Surrogate-model predictions

formula; method; remark; result
R32 Ni₃Se₂ (101̄1)/Fm3̄m NdN (100); ML-estimated r2SCAN+rVV10; this method failed a lab check: work of separation; work of interfacial separation 1.28 J/m2
Pnma Co₂Si (100)/Im3̄m Fe (110); ML-estimated r2SCAN+rVV10; -; work of interfacial separation 4.47 J/m2
I-4 Ni3P(100) on Pm-3m TiRu(110); ML-estimated r2SCAN+rVV10; -; work of interfacial separation 4.53 J/m2
Cu₃Au (111) deposited on RhSi (110); ML-estimated r2SCAN+rVV10; this method has passed no lab check, and failed one on pairs that react; work of separation (WoS) 2.79 J/m2
Re (0001) deposited on Li₃PO₄ (010); ML-estimated r2SCAN+rVV10; this method failed a lab check: a work of adhesion's change between two substrates; work of separation (WoS) 0.69 J/m2
Pm-3m ZrIr3(100) on Fm-3m Ag(100); ML-estimated r2SCAN+rVV10; -; work of interfacial separation 3.8 J/m2
Pb (001) deposited on Ta₂Si (112); ML-estimated r2SCAN+rVV10; this method has passed no lab check, and failed one on pairs that react; work of separation (WoS) 1.79 J/m2
Fm3̄m GdSb (100)/Fm3̄m Au (100); ML-estimated r2SCAN+rVV10; -; work of interfacial separation 1.81 J/m2
I4/mmm VNi₃ (101)/Pnnm OsSb₂ (010); ML-estimated r2SCAN+rVV10; this method failed a lab check: work of separation; work of interfacial separation 3.15 J/m2
Pnnm NiSb₂ (101)/Pnma Ir₂Si (001); ML-estimated r2SCAN+rVV10; -; work of interfacial separation 2.25 J/m2
P6̄2m Pd₂Si (101̄0)/Fm3̄m HfO₂ (111); ML-estimated r2SCAN+rVV10; this method failed a lab check: work of separation; work of interfacial separation 1.23 J/m2
Fm3̄m Cu (100)/R3̄ CaSnF₆ (011̄2); ML-estimated r2SCAN+rVV10; this method failed a lab check: work of separation; work of interfacial separation 0.56 J/m2